Output of a DFT surrogate for known or invented materials (not simulated directly):

Ti₂PtO₆ (Pnc2, #30) by ML-DFT (r2SCAN) -> electronic contribution to the dielectric constant 7.84
CaTlO₂Br (P2₁/m, #11) by ML-r2SCAN and HSE06 -> electronic contribution to the dielectric constant 3.72
Al₄CdP₄Se (I4̄, #82) by ML-DFT (r2SCAN) -> electronic contribution to the dielectric constant 7.42
LaLiSiSe₄ (P2₁, #4) by ML-hybrid DFT (HSE06) -> electronic contribution to the dielectric constant 5.60
Bi₃LaSr₃ (Cmce, #64) by ML-DFT (r2SCAN) -> high-frequency dielectric constant ε∞ (r2SCAN) 10.8
NaCa3Ge2N5 (P42/m) by ML-DFT (r2SCAN) -> high-frequency dielectric constant ε∞ (r2SCAN) 4.88
Li₂SiGeC₂N₂ (Pccn, #56) by ML-DFT (r2SCAN) -> high-frequency dielectric constant ε∞ (r2SCAN) 4.94
ordered MgTe₀.₅Se₀.₅ (I4̄2d, #122) by ML-r2SCAN and r2SCAN+rVV10 -> electronic contribution to the dielectric constant 4.69
Sn₂Y₂Te₃S (P1, #1) by ML-r2SCAN and r2SCAN+rVV10 -> electronic contribution to the dielectric constant 17.7
GaLiSiO₄ (R3, #146) by ML-DFT (r2SCAN) -> high-frequency dielectric constant ε∞ (r2SCAN) 2.67
WMgSiO₆ (P312, #149) by ML-DFT (r2SCAN) -> high-frequency dielectric constant ε∞ (r2SCAN) 4.26
C₁₈H₁₀CrO₅ (P1̄, #2) by ML-hybrid DFT (HSE06) -> electronic contribution to the dielectric constant 3.18
PtAgNiNa₃F₁₃ (P1̄, #2) by ML-r2SCAN and HSE06 -> electronic contribution to the dielectric constant 2.79
Lu₂NaRbO₄ (P6̄m2, #187) by ML-hybrid DFT (HSE06) -> electronic contribution to the dielectric constant 3.31
TlKCs₂F₆ (Fm3̄m, #225) by ML-DFT (r2SCAN) -> high-frequency dielectric constant ε∞ (r2SCAN) 2.25
Al₄BeS₇ (Cc, #9) by ML-r2SCAN and r2SCAN+rVV10 -> electronic contribution to the dielectric constant 4.56